These calculated values have been blurred a little, so none is exact.

The association energy ((N<sub>O</sub>-Zr<sub>Sc</sub>)<sup>+</sup> from N<sub>O</sub><sup>0</sup> + Zr<sub>Sc</sub><sup>+</sup>, positive = bound) for N<sub>O</sub>–Zr<sub>Sc</sub> in cubic scandium(III) oxide, according to approximate DFT (r2SCAN), is about -0.12 eV.
Checked the approximate hybrid DFT (HSE06) energy difference ΔE for Ge-site substitution in bulk-like Ge, measured from the main interface site for S_Ge or S_Si at the Ge/Si(111) interface (at a coverage of 1.95 × 10¹⁴ atoms cm⁻²) and got 0.5 eV.
Next is F<sub>O</sub>–V<sub>O</sub> in cubic indium sesquioxide, where approximate DFT (r2SCAN) puts the (2+/+) thermodynamic transition level above the valence band edge at 1.1 eV.
For reference, the approximate DFT (r2SCAN) migration barrier for 3D diffusion for diffusion of oxygen-site sulfur via oxygen vacancies in anatase titania (q=+2) is 2.34 eV.
For the (2+/0) thermodynamic transition level below the conduction band edge for P<sub>Si</sub>–V<sub>N</sub> in beta-trisilicon tetranitride (remark: P_Si–v_N can rearrange into a lower defect), the approximate hybrid DFT (HSE06) value is about 3.34 eV.
Question: For Pt(001) on Ga2O3(0001) (corundum structure), what is the Schottky barrier height for electrons in approximate r²SCAN+rVV10 with HSE06 band edges? Answer: about 2.4 eV.
For the Schottky barrier height for electrons of the Ru<sub>2</sub>Si/Si(110) contact, with N segregation (remark: this method failed its lab check), approximate r²SCAN with HSE06 band edges yields about 1.24 eV.
For the Ti impurity in HCP Co at T = 600 K, the ΔG<sub>seg</sub> at grain boundaries at the approximate DFT (r2SCAN) level of theory is about -0.72 eV.
Within the approximate hybrid DFT (HSE06) approximation, the impurity transfer energy from bulk GaN to bulk AlN for the Se-on-N substitutional defect at the interface of AlN on (0001)-oriented GaN (at a coverage of 2.85 × 10¹⁴ atoms cm⁻²) takes the value about 0.7 eV.
When S_Ge or S_Si at the interface between Si and the Si<sub>0.75</sub>Ge<sub>0.25</sub>(001) substrate (at a coverage of 1.66 × 10¹⁴ atoms cm⁻²) (remark: the alloy is an ordered stand-in) is treated with approximate hybrid DFT (HSE06), the energy to move the impurity from the Si<sub>0.75</sub>Ge<sub>0.25</sub> interior to the silicon interior is 0.1 eV.
Here the ΔG<sub>seg</sub> at grain boundaries for Tl in the Ni matrix (T = 500 K) is given by approximate DFT (r2SCAN) as about -0.9 eV.
The table lists the approximate hybrid DFT (HSE06) interfacial segregation energy relative to bulk In<sub>0.5</sub>Ga<sub>0.5</sub>P for Sn in place of Ga or In at the interface of In0.5Ga0.5P on GaAs(001) (1.56×10¹⁴ per cm²) as -0.1 eV.
With the approximate r²SCAN+rVV10 with HSE06 band edges functional, the ΔE<sub>c</sub> (CdSe relative to Ga<sub>2</sub>AsP) for the cubic CdSe(110)/Ga<sub>2</sub>AsP(112) [zincblende (110)] interface works out to about -1.02 eV.
Evaluating the ΔE<sub>v</sub> (ScAlO<sub>3</sub> relative to InAs) for the ScAlO<sub>3</sub>(001)/InAs(110) interface with approximate r²SCAN+rVV10 with HSE06 band edges gives -2.90 eV.
For V<sub>Mg</sub>–V<sub>Mg</sub> in rock-salt magnesia (remark: v_Mg–v_Mg(0) can rearrange into a lower defect; the host may rearrange around v_Mg–v_Mg(0)), the metastable (0/−) thermodynamic transition level below the conduction band edge expected from approximate hybrid DFT (HSE06) is 5.52 eV.
With approximate r²SCAN+rVV10 with HSE06 band edges, the Schottky barrier height for electrons for a PrPt<sub>2</sub>(100)/Bi<sub>2</sub>GeO<sub>5</sub>(100) Schottky contact (remark: this method failed a lab check: a barrier's change between two metals on one substrate; 4f levels left out) is about 0.1 eV.
Next is the LiB<sub>3</sub>O<sub>5</sub>(100)/Ba<sub>3</sub>W<sub>2</sub>O<sub>9</sub>(01-12) interface, where approximate r²SCAN+rVV10 with HSE06 band edges puts the ΔE<sub>v</sub> (LiB<sub>3</sub>O<sub>5</sub> relative to Ba<sub>3</sub>W<sub>2</sub>O<sub>9</sub>) at about -0.13 eV.
